Surrogate-model predictions

crystal; functional; remark; work of separation [J/m²]
rhombohedral Ca2AsI(0001) covered by cementite-type Cr3C(010); estimated r²SCAN+rVV10; this method failed a lab check: work of separation; 0.8
orthorhombic GdAlO3(100) covered by β-Ta2N(10-10); estimated r²SCAN+rVV10; this method failed a lab check: work of separation; 2.5
hexagonal Ti(0001) covered by cubic ZrRh3(110); estimated r²SCAN+rVV10; -; 5.7
B3 BeTe(110) covered by tetragonal ZnF2(100); estimated r²SCAN+rVV10; -; 1.3